Estimates for ideal, clean interfaces

ML-estimated r²SCAN+rVV10 predicts that cubic YPt3 (100) deposited on hexagonal perovskite Ba5Nb4O15 (0001) (remark: this method failed a lab check: work of separation) has an ideal work of separation (W_sep) of 1.03 J/m².
ML-estimated r²SCAN+rVV10 predicts that cubic LaB6 (111) deposited on hexagonal Cr2AlC (0001) has an ideal work of separation (W_sep) of 4.33 J/m².
ML-estimated r²SCAN+rVV10 predicts that bcc Cr (110) deposited on tetragonal Ti2N (210) has an ideal work of separation (W_sep) of 3.62 J/m².
ML-estimated r²SCAN+rVV10 gives orthorhombic SrCaGe (001) deposited on cubic CdS (111)A an ideal work of separation (W_sep) of 1.44 J/m².